Estimated by a model fitted to DFT

compound, method, remark, work per unit area to separate the interface into two free surfaces [J m-2]
Fm-3m ZrO2(111) on F-43m BeSe(111)A, surrogate r2SCAN+rVV10, -, 1.81
Fm-3m Ag(110) on P213 PdGa(110), surrogate r2SCAN+rVV10, -, 2.57
Pnma CoB(210) on Pm-3m TbMg(110), surrogate r2SCAN+rVV10, -, 3.2
cubic NbO(110) on a M-LiTa3O8(110) substrate, surrogate r2SCAN+rVV10, this method failed a lab check: work of separation, 1.38